According to ML-HSE06, Mg21Te7RuO46 (P21/c) has a clamped-ion dielectric permittivity ε(∞) of 3.43. At the ML-HSE06, on the structure from r2SCANh level, orthorhombic Ti₄Nb₂O₁₃ (Ima2) shows a HSE06 electronic dielectric constant of 5.54. According to ML-r2SCAN, monoclinic PdO₃ (P2₁/m) has an ε_elec from r2SCAN of 10.9. According to ML-r2SCAN, HfSn5N8 (C2/c) has an ε_elec from r2SCAN of 7.44. At the ML-HSE06 level, tetragonal ordered Mg₀.₂₅Zn₀.₇₅Te (I4̄2m) shows a clamped-ion dielectric permittivity ε(∞) of 6.68. At the ML-r2SCAN level, GaAl4N5 (Cc) shows a clamped-ion dielectric permittivity ε(∞) of 4.42. At the ML-HSE06 level, monoclinic Ta₂W₂O₁₁ (C2/m) shows a clamped-ion dielectric permittivity ε(∞) of 4.32. According to ML-HSE06, trigonal potassium hexafluorosilicate (P321) has a clamped-ion dielectric permittivity ε(∞) of 1.86. According to ML-r2SCAN, monoclinic Rb₂CaCl₃F (Cm) has a clamped-ion dielectric permittivity ε(∞) of 2.35. According to ML-HSE06, on the structure from r2SCAN+rVV10, monoclinic Sc₂Ta₂CuRuO₁₅ (P2₁) has a HSE06 electronic dielectric constant of 5.67. At the ML-r2SCANh level, trigonal yttrium titanium tantalate (P312) shows a clamped-ion dielectric permittivity ε(∞) of 4.43. According to ML-r2SCAN+U and HSE06, Ce3Tl3FeCu6F27 (P1) has a clamped-ion dielectric permittivity ε(∞) of 3.25.